Ni3InTe2 (I4/mmm) by ML-HSE06 with spin-orbit coupling -> estimated energy gap 0.0 eV
MgO(100) [Fm-3m] with a TiRe(100) [Pm-3m] overlayer by ML-r²SCAN+rVV10 with HSE06 band edges (remark: this method failed a lab check) -> Ec − EF at the interface 2.6 eV
NaNd5Se8 (I-4), (100) surface, from the bulk band edges by ML-HSE06 (remark: 4f levels left out) -> E_vac − E_VBM 5.1 eV
Mg2AlAgTeSe3 (P-1) by ML-r2SCAN -> static dielectric constant 8
Al2Se5 (C2/m, no. 12), Al_Se + Se_Al antisite pair, charge: 0 by ML-r²SCAN+rVV10 -> site-exchange energy for two neighboring atoms 2.8 eV
GaAs0.1875Sb0.8125/InAs on AlAs0.0625Sb0.9375(110) by ML-HSE06 + spin-orbit coupling (remark: this method failed a lab check) -> Ev(GaAs0.1875Sb0.8125) - Ev(InAs) 0.6 eV
Zr5Cu3Ni13Ag2 (C2/m), (401) surface by ML-r2SCAN -> vacuum work function 4.3 eV
GaAl4N5(11-20) surface (P3m1, no. 156) by ML-r2SCAN -> E_vac − E_VBM 5.7 eV